Calculated results with some random noise added

monoclinic HfO2 (P21/c), In on Hf's site next to Lu on Hf's site / approximate HSE06 / binding energy of the complex for E_F at midgap (energy released on pairing) -0.06 eV
4H-SiC, Al(Si)–Hᵢ / approximate HSE06 / (0/2−) thermodynamic transition level below the conduction band edge 0.91 eV
Al2O3 (R-3c), In migration by the interstitial mechanism, corundum, charge +3 / approximate r2SCAN / barrier to long-range migration in three dimensions 3.24 eV
HfZrO4 (Pc), Al on Zr's site next to N on O's site, an ordered alloy / approximate HSE06 / (−/2−) thermodynamic transition level above the valence band edge 2.98 eV
wurtzite GaN (P63mc), Cd on Ga's site next to interstitial Li / approximate HSE06 / (+/0) thermodynamic transition level above the valence band edge -0.53 eV
β-Ga₂O₃, Li(Ga)–Zn(Ga) / approximate HSE06 / binding energy of the complex for neutral defects (energy released on pairing) 0.75 eV